formula; space group; theory; result
In3 Mg3 Zn2; Cmcm; ML-r²SCAN; largest principal value of ωp 6.80 eV
Au3(O2)F2; C2/m; ML-r²SCAN; DOS at the Fermi level 0.209 per eV per atom
Ge1 Mg3 Sc8 Se16; P-4m2; ML-r²SCAN+rVV10; tensile modulus 54 GPa
Cl15 Nb3 O8 P2 Rb6; P3; ML-r²SCAN+rVV10; VB1–VB2 splitting 0.004 eV